Predictions of a model fitted to DFT for known or invented materials.

[ML-DFT (r2SCAN)] MgNi6Pd8 in R-3, #148: Drude plasma frequency = 4.31 eV
[ML-DFT (r2SCAN)] BaS16Ta12 in Cm, #8: Drude plasma frequency = 1.47 eV
[ML-DFT (r2SCAN)] Li7Pt2Ag9Sn6 in P3m1: Drude plasma frequency = 5.48 eV
[ML-DFT (r2SCAN)] Al4Zn in I4/m, #87: Drude plasma frequency = 9.91 eV
[ML-r²SCAN, from the Fermi surface] BaCu2La in I41/a, #88: average Drude plasma frequency = 2.35 eV
[ML-DFT (r2SCAN)] MnCoRhSc in F-43m: Drude plasma frequency = 3.94 eV
[ML-DFT (r2SCAN)] Ni4RhGa5 in P4/mmm: Drude plasma frequency = 5.94 eV
[ML-DFT (r2SCAN)] C4MoNbTa2 in I-4, #82: ħω_p (r²SCAN) = 4.58 eV
[ML-DFT (r2SCAN)] Pd4RuAu3 in I4/mmm: Drude plasma frequency = 3.96 eV
[ML-DFT (r2SCAN)] Ru4Si2Sr in P42/mnm, #136: Drude plasma frequency = 3.47 eV
[ML-DFT (r2SCAN)] AgF6LiRh in P-31c, #163: Drude plasma frequency = 0.94 eV
[ML-DFT (r2SCAN)] CoFeGeNi in F-43m, #216: Drude plasma frequency = 5.97 eV